Properties predicted by machine learning for possibly hypothetical materials (not simulated directly)

Ir<sub>4</sub>Zn<sub>3</sub>Al(110) (Im-3m)
functional: an ML model of the study of adsorption in HSE06 (starting from r2SCAN's structures)
CO adsorption energy (HSE06): -2.47 eV